Machine-learning estimates, not calculations

According to surrogate r²SCAN+rVV10, NbRu(101) [P4/mmm] on a Ti5Si3(10-10) [P6_3/mcm] substrate has a work of separation of 4.62 J/m². At the surrogate r²SCAN+rVV10 level, PdSe2(001) [Pbca] on an InP(100) [F-43m] substrate shows a work of separation of 0.64 J/m². At the surrogate r²SCAN+rVV10 level, MgCN2(01-12) [R-3m] on a SrAu2O4(100) [I4_1/a] substrate shows a work of separation of 1.03 J/m². According to surrogate r²SCAN+rVV10, MgCu2(110) [Fd-3m] on an AlInAs2(112) [P-4m2] [zincblende (110)] substrate (remark: this method failed a lab check: work of separation) has a work of separation of 1.82 J/m².